All values below are estimates from a machine-learned model of what the named method would give, not calculations or measurements. Some random noise has been added.

Turning to an overlayer of Pt(111) on corundum-structured Al₂O₃(0001) with Cl at an areal density of 10.2 nm^-2 at the buried interface (remark: not checked against measurements), the ML-estimated r2SCAN relaxed work of separation amounts to about 0.37 J/m2.
Based on ML-estimated HSE06, the capture energy (drop in energy on adding one neutral interstitial to the neutral cluster) for diamond cubic Si (Fd-3m) containing one Cl atom in an interstitial position attached to a vacancy whose nearest neighbours include three C is estimated at 4.82 eV.
The defect-pair binding energy that ML-estimated HSE06 assigns to ML MoSe₂ containing the Mn adatom and an added Fe atom on top of the layer as nearest neighbours (remark: all defects neutral) is 2.66 eV.
The entry for substitutional magnesium neighboring the molybdenum interstitial in silicon (Si) records the ML-estimated HSE06 binding energy (positive if they attract) (between neutral defects) as 2.3 eV.
The binding energy (positive means attraction) for neutral pair from neutral constituents obtained with ML-estimated HSE06 for a pair made of a substitutional Be impurity at the Zn site and a substitutional Sb impurity at the Zn site in zinc telluride (F$\bar{4}$3m) is about 0.5 eV.
For Pt(111)/CeO₂(111) with Si at a dose of 1.1e15 cm^-2 between film and substrate (remark: not checked against measurements), the relaxed separation energy per unit area at the ML-estimated r2SCAN level of theory is 1.5 J/m2.
If you need the E_bind (neutral defects, positive = bound) for the Hf_Ga–Moᵢ complex in beta-Ga₂O₃, ML-estimated HSE06 gives about -0.3 eV.
Applied to Pt₃Sn(111)/MgF₂(101) with C at a coverage of 0.88 ML between film and substrate (remark: this method failed a lab check: a work of adhesion's change between two substrates), ML-estimated r2SCAN+rVV10 gives the impurity-modified work of separation as 0.3 J/m2.
Our ML-estimated r2SCAN estimate of the segregation energy per dopant atom for Hf at an interstitial site at the interface that Si(001) forms with ZrGe₂ (remark: an idealized interface) is -2.5 eV.
In ML-estimated r2SCAN, the minimum segregation energy (interface minus semiconductor interior, at the most favourable site) associated with Bi at a site normally held by Si at the boundary between SiGe(001) and a film of ZrC (remark: an idealized interface) is -1.8 eV.
Q: What is the ML-estimated HSE06 binding energy (positive if they attract) (between neutral defects) for a Mn–O defect pair (Mn_i–O_i) in 2H-WSe2 (P6_3/mmc)? A: 0.8 eV.
